Estimated by a model fitted to DFT

* Pm-3m CuAu3(111) on Pm-3m ZrRu(100): ML-predicted r²SCAN+rVV10 work of separation 3.6 J/m²
* molybdenum(100) covered by LaPb3(110): ML-predicted r²SCAN+rVV10 work of separation 2.8 J/m²
* sodium bromide (100) covered by tantalum carbide (100): ML-predicted r²SCAN+rVV10 (remark: this method failed a lab check: work of separation) work of separation 0.4 J/m²
* cerium(001)/rhodium silicide (001) (FeSi structure) stack: ML-predicted r²SCAN+rVV10 (remark: this method has passed no lab check, and failed one on pairs that react) work of separation 3.1 J/m²